compound & space group & method & bulk modulus [GPa] \\
\hline
Ba2Pt3ZnSi4 (barium platinum zinc silicide) & No. 119 & ML-r²SCAN & 100 \\